Calculated results with some random noise added

- monoclinic hafnium(IV) oxide (P2_1/c), missing oxygen atom next to interstitial hydrogen: approximate HSE06 (remark: at or just beyond a band edge in HSE06) triple acceptor level (−2/−3) above E_v 5.97 eV